Surrogate-model predictions for real and hypothetical materials.

## Al12 Be3 Ga1 (P4/mmm)
ML-r2SCAN results
ε2 at 1.25 eV excluding the intraband (Drude) term: 43.0

## Ca1 La2 Zn5 (Imm2)
ML-r2SCAN results
ε2 at 1.25 eV excluding the intraband (Drude) term: 33.0

## Ga11 Y3 (Cmmm)
ML-r2SCAN results
ε2 at 1.25 eV excluding the intraband (Drude) term: 55.3

## Ga3 Mg2 Pt4 Sn1 (P-4m2)
ML-r2SCAN results
ε2 at 1.25 eV excluding the intraband (Drude) term: 35.5

## Al4 Mg12 Sr2 Y11 (I4/mmm)
ML-r2SCAN results
ε2 at 1.25 eV excluding the intraband (Drude) term: 29.3

## Al6 In3 Mg9 Pd1 Sn1 (P2/m)
ML-r2SCAN results
ε2 at 1.25 eV excluding the intraband (Drude) term: 39.7

## Ag1 C1 Hf2 Ti1 (P4/mmm)
ML-r2SCAN results
ε2 at 1.25 eV excluding the intraband (Drude) term: 19.2

## TiW3Si2 (F222)
ML-r2SCAN results
ε2 at 1.25 eV excluding the intraband (Drude) term: 33.0